formula & symmetry & theory & hole effective mass [m_e] \\
\hline
LiC3N7H4 & P-1 & ML-r²SCAN+rVV10 & 7.1 \\